La₄YSb₅ (space group I4/m, No. 87) by ML-r2SCAN+rVV10 → density of states at the Fermi energy 0.078 per eV per atom
SiCu₃SeO₇ (space group Pnma, No. 62) by ML-r²SCAN → predicted E_g^SOC 0.95 eV
RuZr₃O₈ (space group P-1, No. 2) by ML-r²SCAN → wavenumber of the highest-lying longitudinal polar phonon 796 cm^-1
Sc(OH)2F (space group P21/m) by ML-r2SCAN + spin-orbit coupling → magnitude of the conduction-band spin splitting 0.0 meV